Predictions of a model fitted to DFT (not simulated directly).

La0.6Sr0.21B0.19OxNy glass (N/(N+O) = 0.54) / ML-r²SCAN (remark: a learned potential made the glass) / static dielectric constant ε_0: 23.2
SnO2-Ta2O5-Al2O3-ZrO2 glass (20 mol% ZrO2, 18 mol% Ta2O5 and 15.3 mol% Al2O3, balance SnO2) / ML-r²SCAN (remark: a learned potential made the glass) / static dielectric constant ε_0: 15.2
amorphous Si89Hf11 oxide / ML-r²SCAN (remark: a learned potential made the glass) / static dielectric constant ε_0: 4.54
amorphous Zr41Al32Ti18B9 oxide / ML-r²SCAN (remark: a learned potential made the glass) / static dielectric constant ε_0: 17.2
amorphous Si72Zr16Na12 oxide / ML-r²SCAN (remark: a learned potential made the glass) / static dielectric constant ε_0: 5.95
B2O3/P2O5-doped SiO2 glass (17.1 mol% B2O3 and 4.9 mol% P2O5) / ML-r²SCAN (remark: a learned potential made the glass) / static dielectric constant ε_0: 3.73
Ta2O5-Bi2O3-TiO2-La2O3 glass (26.1 mol% TiO2, 17.4 mol% Bi2O3 and 10.4 mol% La2O3, balance Ta2O5) / ML-r²SCAN (remark: a learned potential made the glass) / static dielectric constant ε_0: 23.2
amorphous Hf64Ta19Mg17 oxide / ML-r²SCAN (remark: a learned potential made the glass) / static dielectric constant ε_0: 18.5
H46Ta46Ti8 glass (ρ = 2.044 g/cm³) / ML-r²SCAN (remark: a learned potential made the glass) / static dielectric constant ε_0: 16.5
SiO2-SrO-La2O3 glass (25.8 mol% SrO and 12.4 mol% La2O3, balance SiO2) / ML-r²SCAN (remark: a learned potential made the glass) / static dielectric constant ε_0: 10.5
Si0.63Al0.34Pb0.03OxNy glass (N/(N+O) = 0.55) / ML-r²SCAN (remark: a learned potential made the glass) / static dielectric constant ε_0: 8.4
WO3-HfO2-La2O3 glass (40.4 mol% HfO2 and 12.4 mol% La2O3, balance WO3) / ML-r²SCAN (remark: a learned potential made the glass) / static dielectric constant ε_0: 14.9
amorphous Cr54Y46 oxide / ML-r²SCAN (remark: a learned potential made the glass) / static dielectric constant ε_0: 15.8
La0.55Si0.33Hf0.12OxNy glass (N/(N+O) = 0.5) / ML-r²SCAN (remark: a learned potential made the glass) / static dielectric constant ε_0: 21.6
SiO2-P2O5-SrO-Y2O3 glass (14 mol% P2O5, 14 mol% SrO and 2.9 mol% Y2O3, balance SiO2) / ML-r²SCAN (remark: a learned potential made the glass) / static dielectric constant ε_0: 5.47
Si0.52Ca0.4Zr0.08OxNy glass (N/(N+O) = 0.44) / ML-r²SCAN (remark: a learned potential made the glass) / static dielectric constant ε_0: 11.6